YFeTeO6 [P-31c] by ML-r²SCAN+U => energy separation to the next valence band of the same spin 0.001 eV
CaFe7Ag2O7F12 [Pnma] by ML-r²SCAN+U => energy separation to the next valence band of the same spin 0.001 eV
RbCrMo2O8 [P-3m1] by ML-r²SCAN+U => energy separation to the next valence band of the same spin 0.037 eV
CoFe2TaO6 (cobalt iron tantalum oxide) [P-1] by ML-r²SCAN+U => energy separation to the next valence band of the same spin 0.019 eV
CsUBr5 (cesium uranium bromide) [P2_1/c] by ML-r²SCAN+U => energy separation to the next valence band of the same spin 0.000 eV
Li4PdIrO6 (lithium palladium iridium oxide) [C2] by ML-DFT-r2SCAN => energy separation to the next valence band of the same spin 0.178 eV
Ta4Nb4VMo3O24 [C2] by ML-r²SCAN+U => energy separation to the next valence band of the same spin 0.067 eV
Ba3CoO4 (barium cobalt oxide) [F222] by ML-r²SCAN+U => energy separation to the next valence band of the same spin 0.007 eV